Surrogate-model predictions

* monoclinic HfO2, Cd_Hf-Na_Hf complex: ML-HSE06 reaction energy gain for Cd_Hf(-1) + Na_Hf(-1) → Cd_Hf–Na_Hf(-2) 0.85 eV